Machine-learning estimates, not calculations

We ran ML-r2SCAN+rVV10 on the A15 Nb3Au (110)/orthorhombic Pt3Ge2 (100) interface and found that its work of separation is 4.5 J/m².
We ran ML-r2SCAN+rVV10 on Hf (0001) deposited on rutile-structured TiO2 (110) (remark: this method failed a lab check: a work of adhesion's change between two substrates) and found that its work of separation is 3.16 J/m².